Estimated by a model fitted to DFT

4H-SiC, bromine at a carbon site paired with a Cr_i interstitial by surrogate HSE06 => binding energy of the complex formed via Br_C(+3) + Cr_i(+1) → Br_C–Cr_i(+4) -1.32 eV
wurtzite GaN (space group P63mc), P on N's site next to interstitial C by estimated HSE06 => binding energy evaluated at the valence band's top 1.08 eV
rutile SnO2 (space group P42/mnm), nearest-neighbour configuration of the C_O substitutional defect and Mg on the Sn sublattice by estimated HSE06 => pair binding energy (C_O(+6) + Mg_Sn(-2) → C_O–Mg_Sn(+4)) 5.44 eV
silicon, Bi_Si-Pd_Si pair by ML-HSE06 => complex binding energy for total charge 0 0.57 eV